A fitted model's guesses for possibly hypothetical materials (not calculations).

When the cubic Sc2O3(100)/cubic KHgF3(100) heterojunction is calculated with ML-r²SCAN+rVV10 with HSE06 band edges, the valence band offset E_v(Sc2O3) − E_v(KHgF3) is -0.06 eV. When the cubic RbHgF3(110)/cubic SnF3(111) heterojunction is calculated with ML-r²SCAN+rVV10 with HSE06 band edges, the valence band offset E_v(RbHgF3) − E_v(SnF3) is 0.01 eV. When the cubic K2Pt(111)/cubic Si(111) heterojunction is calculated with ML-r²SCAN+rVV10 with HSE06 band edges, the valence band offset E_v(K2Pt) − E_v(Si) is -0.56 eV. When the cubic Rb2PtCl6(111)/rhombohedral NaRhO2(10-14) heterojunction is calculated with ML-r²SCAN+rVV10 with HSE06 band edges, the valence band offset E_v(Rb2PtCl6) − E_v(NaRhO2) is -1.37 eV. We ran ML-r²SCAN+rVV10 with HSE06 band edges on the δ-ZnCl2(010)/cubic Ca3BiN(110) heterojunction and found that its valence band offset E_v(ZnCl2) − E_v(Ca3BiN) is -4.64 eV. We ran ML-r²SCAN+rVV10 with HSE06 band edges on the perovskite LaRhO3(001)/rhombohedral KPrTe2(0001) heterojunction (remark: 4f levels left out) and found that its valence band offset E_v(LaRhO3) − E_v(KPrTe2) is -1.19 eV. When the M-LiTa3O8(010)/rhombohedral IrF3(10-14) heterojunction is calculated with ML-r²SCAN+rVV10 with HSE06 band edges, the valence band offset E_v(LiTa3O8) − E_v(IrF3) is -1.96 eV. When Cmcm Al2TiO5(010) on Fdd2 PtF4(010) is calculated with ML-r²SCAN+rVV10 with HSE06 band edges, the valence band offset E_v(Al2TiO5) − E_v(PtF4) is 0.00 eV. When the rock-salt TbN(100)/orthorhombic BaB2Se6(001) heterojunction is calculated with ML-r²SCAN+rVV10 with HSE06 band edges (remark: 4f levels left out), the valence band offset E_v(TbN) − E_v(BaB2Se6) is 1.80 eV. We ran ML-r²SCAN+rVV10 with HSE06 band edges on P-3m1 Ho2O2Se(01-11) on Fm-3m NaCl(100) (remark: 4f levels left out) and found that its valence band offset E_v(Ho2O2Se) − E_v(NaCl) is 3.13 eV. We ran ML-r²SCAN+rVV10 with HSE06 band edges on the orthorhombic SnS(100)/half-Heusler LiZnN(110) heterojunction and found that its valence band offset E_v(SnS) − E_v(LiZnN) is 0.42 eV. When the orthorhombic YF3(010)/cubic CsPbF3(100) heterojunction is calculated with ML-r²SCAN+rVV10 with HSE06 band edges, the valence band offset E_v(YF3) − E_v(CsPbF3) is -4.70 eV. When the cubic CuBr(110)/orthorhombic PbBr2(100) heterojunction is calculated with ML-r²SCAN+rVV10 with HSE06 band edges, the valence band offset E_v(CuBr) − E_v(PbBr2) is 1.83 eV. When Pnma SrHfO3(010) on Fm-3m SrTe(100) is calculated with ML-r²SCAN+rVV10 with HSE06 band edges, the valence band offset E_v(SrHfO3) − E_v(SrTe) is -3.14 eV. When the cubic SrO(100)/cubic KCl(100) heterojunction is calculated with ML-r²SCAN+rVV10 with HSE06 band edges, the valence band offset E_v(SrO) − E_v(KCl) is 2.27 eV. We ran ML-r²SCAN+rVV10 with HSE06 band edges on the cubic BaO(100)/tetragonal Bi2O2Se(103) heterojunction and found that its valence band offset E_v(BaO) − E_v(Bi2O2Se) is -0.57 eV. When Fm-3m Li2Se(110) on F-43m CuI(110) is calculated with ML-r²SCAN+rVV10 with HSE06 band edges, the valence band offset E_v(Li2Se) − E_v(CuI) is -1.03 eV. We ran ML-r²SCAN+rVV10 with HSE06 band edges on P21/c NdS2(100) on Fm-3m CaF2(110) (remark: 4f levels left out) and found that its valence band offset E_v(NdS2) − E_v(CaF2) is 4.60 eV. We ran ML-r²SCAN+rVV10 with HSE06 band edges on I-42d CuGaSe2(101) on Fm-3m BaO(100) and found that its valence band offset E_v(CuGaSe2) − E_v(BaO) is 0.13 eV. We ran ML-r²SCAN+rVV10 with HSE06 band edges on the rhombohedral Al6Ge5(10-11)/rhombohedral Al2O3(0001) heterojunction and found that its valence band offset E_v(Al6Ge5) − E_v(Al2O3) is 4.46 eV. When the orthorhombic perovskite NaMgF3(001)/GaSe(0001) [P63/mmc] heterojunction is calculated with ML-r²SCAN+rVV10 with HSE06 band edges, the valence band offset E_v(NaMgF3) − E_v(GaSe) is -4.67 eV. When the orthorhombic RbO(001)/cubic AlAs(110) heterojunction is calculated with ML-r²SCAN+rVV10 with HSE06 band edges, the valence band offset E_v(RbO) − E_v(AlAs) is 0.86 eV. We ran ML-r²SCAN+rVV10 with HSE06 band edges on the orthorhombic V2MoO8(100)/cubic ZnAl2O4(110) heterojunction and found that its valence band offset E_v(V2MoO8) − E_v(ZnAl2O4) is 0.15 eV. We ran ML-r²SCAN+rVV10 with HSE06 band edges on the cubic BaTe(100)/pyroxene-type BiGaO3(010) heterojunction and found that its valence band offset E_v(BaTe) − E_v(BiGaO3) is 1.47 eV. We ran ML-r²SCAN+rVV10 with HSE06 band edges on the orthorhombic CaZrO3(010)/orthorhombic SiSe2(110) heterojunction, coincidence cell 2 and found that its valence band offset E_v(CaZrO3) − E_v(SiSe2) is -0.17 eV. We ran ML-r²SCAN+rVV10 with HSE06 band edges on the cubic ZnS(110)/monoclinic Ga2O3(100) heterojunction and found that its valence band offset E_v(ZnS) − E_v(Ga2O3) is 1.65 eV. When the cubic Mg2Ge(111)/half-Heusler NbFeSb(110) heterojunction is calculated with ML-r²SCAN+rVV10 with HSE06 band edges, the valence band offset E_v(Mg2Ge) − E_v(NbFeSb) is 0.20 eV. When R-3m LaCuO2(01-12) on I-42m NiSi3P4(102) is calculated with ML-r²SCAN+rVV10 with HSE06 band edges, the valence band offset E_v(LaCuO2) − E_v(NiSi3P4) is -1.73 eV. We ran ML-r²SCAN+rVV10 with HSE06 band edges on the cubic SrS(100)/tetragonal Ba2HfS4(001) heterojunction and found that its valence band offset E_v(SrS) − E_v(Ba2HfS4) is -0.28 eV. When P42/mnm TiO2(100) on Pnma Sb2S3(100) is calculated with ML-r²SCAN+rVV10 with HSE06 band edges, the valence band offset E_v(TiO2) − E_v(Sb2S3) is -2.11 eV. We ran ML-r²SCAN+rVV10 with HSE06 band edges on the rhombohedral NiTiO3(0001)/monoclinic V2O5(001) heterojunction and found that its valence band offset E_v(NiTiO3) − E_v(V2O5) is 1.73 eV. We ran ML-r²SCAN+rVV10 with HSE06 band edges on the cubic Lu2Ti2O7(110)/hexagonal SrAgP(10-14) heterojunction and found that its valence band offset E_v(Lu2Ti2O7) − E_v(SrAgP) is -4.04 eV.